# Predictions of a model fitted to DFT for real and hypothetical materials (not calculations)

K2TaSCl5 (space group I4mm) | ML-r2SCAN+rVV10 | density of states effective mass for electrons: 2.5 m_e
Rb3HgH5 (space group I4/mcm) | ML-r²SCAN | density of states effective mass for electrons: 2.0 m_e
YIn6Si18S2N30 (space group P1) | ML-r²SCAN | density of states effective mass for electrons: 4 m_e
Tl4Te3Pt2Se3O24 (space group P2/c) | ML-r²SCAN | density of states effective mass for electrons: 2.4 m_e
ordered Sn0.5Ge0.5S (space group P2_1) | ML-r2SCAN+rVV10 | density of states effective mass for electrons: 0.9 m_e
Si3Ir2F20 (space group P2_1/m) | ML-r2SCAN+rVV10 | density of states effective mass for electrons: 21 m_e
K12Y4As7PS32 (space group C2/c) | ML-r2SCAN+rVV10 | density of states effective mass for electrons: 3 m_e
K3AtBr2 (space group P-3m1) | ML-r2SCAN+rVV10 | density of states effective mass for electrons: 0.3 m_e
Ca2Y6Ga4ReO20 (space group R-3m) | ML-r²SCAN | density of states effective mass for electrons: 6 m_e
cesium aluminum tungstate (space group C2/m) | ML-r²SCAN | density of states effective mass for electrons: 7 m_e
La2ZnO4 (space group I4/mmm) | ML-r²SCAN | density of states effective mass for electrons: 0.6 m_e
Ce3Mn4B12H55 (space group R3m) | ML-r2SCAN+rVV10 | density of states effective mass for electrons: 21 m_e